Estimates, from a fitted model

Columns: ML-estimated band gap [electronvolts]; ML-estimated Debye temperature [K]
Pd₀.₉S₀.₁I₂O₆ is 1.6 204
BCo₂Fe₃O₁₀Sr₂ is 2.0 397
Mg(FeS₂)₂ is 0.8 337
Sr₈.₀₀₇Ge₁.₆₄₃Si₀.₄Bi₇.₉₄₉Se₂₄ is 0.79 189
Cu₂ZnCa₀.₇Ge₀.₃S₄ (space group I4̄) is 2.1 316
Rb₇Sr₂TlO₇ is 2.5 227
La₂Ho₂MnSe₃O₄ is 1.7 269
Cs₂Zn₃Te₄ (space group Ibam) is 2.7 153